BaGeSe2 (I41/amd) / ML-r2SCAN+rVV10 / ΔE_f: -1.22 eV/atom
Na₂SiSn₃ (#194) / ML-r2SCAN / ΔE_f: -0.10 eV/atom
Ga2Ni6SbPt3 (R3) / ML-r2SCAN / ΔE_f: -0.26 eV/atom
V10Al (C2/m) / ML-r2SCAN / ΔE_f: -0.04 eV/atom